# Neural-network predictions for known or invented materials (not first-principles results)

Calculations on orthorhombic SrBi₂Ta₂O₉(100) with a cubic LuNiSb(110) overlayer with ML-r2SCAN+rVV10 with HSE06 band edges yield an E_v(LuNiSb) - E_v(SrBi₂Ta₂O₉) of 3.2 eV.
Calculations on P3121 GeO2(10-10) on Pnnm RuP2(101), fit 2 with ML-r2SCAN+rVV10 with HSE06 band edges yield an E_v(GeO₂) - E_v(RuP₂) of -3.2 eV.